Working with HoSbPd0.08Rh0.92? Remember its ML-estimated highest Γ-point phonon frequency is 210 cm⁻¹.
Working with Pt3Rb2Se4? Remember its ML-estimated thermal conductivity κ is 1.17 W/mK.